1. MoSSe monolayer (S side down)/WSi₂(110): ML-r2SCAN+rVV10 ideal work of separation (unrelaxed) 1.08 J/m2
2. GaS monolayer/1T-TaSe₂: ML-r2SCAN+rVV10 ideal work of separation (unrelaxed) 0.26 J/m2
3. Sb₂Te₃ monolayer/Rh(110): ML-r2SCAN+rVV10 ideal work of separation (unrelaxed) 3.36 J/m2
4. PtS₂ monolayer/HfN(100): ML-r2SCAN+rVV10 ideal work of separation (unrelaxed) 2.63 J/m2
5. BiOCl monolayer/Sn(100): ML-r2SCAN+rVV10 ideal work of separation (unrelaxed) 0.27 J/m2
6. monolayer ZrSe3 on TiN(100): ML-r2SCAN+rVV10 ideal work of separation (unrelaxed) 1.37 J/m2
7. MoSi₂N₄ monolayer/RhTe₂: ML-r2SCAN+rVV10 ideal work of separation (unrelaxed) 0.29 J/m2
8. GaTe monolayer/Ag(111): ML-r2SCAN+rVV10 ideal work of separation (unrelaxed) 0.62 J/m2
9. WSi₂N₄ monolayer/NiAl(110): ML-r2SCAN+rVV10 ideal work of separation (unrelaxed) 0.34 J/m2
10. ZrNCl monolayer/IrO₂(110): ML-r2SCAN+rVV10 ideal work of separation (unrelaxed) 0.33 J/m2
11. SnSe monolayer/Re(0001): ML-r2SCAN+rVV10 ideal work of separation (unrelaxed) 2.65 J/m2
12. GeS monolayer/Rh(100): ML-r2SCAN+rVV10 ideal work of separation (unrelaxed) 3.80 J/m2
13. phosphorene monolayer/NbS₂: ML-r2SCAN+rVV10 ideal work of separation (unrelaxed) 0.36 J/m2
14. monolayer WSSe (S side down) on HfTe2: ML-r2SCAN+rVV10 ideal work of separation (unrelaxed) 0.26 J/m2
15. WSSe monolayer (S side down)/TaN(110): ML-r2SCAN+rVV10 ideal work of separation (unrelaxed) 1.47 J/m2
16. monolayer MoS2 on NbN(100): ML-r2SCAN+rVV10 ideal work of separation (unrelaxed) 1.23 J/m2